Estimated by a model fitted to DFT

- Ti (0001)/zircon-structured ScPO4 (100): ML-estimated r2SCAN+rVV10 (remark: this method failed a lab check: a work of adhesion's change between two substrates) reversible work per unit area to separate the interface into two free surfaces 1.49 J m-2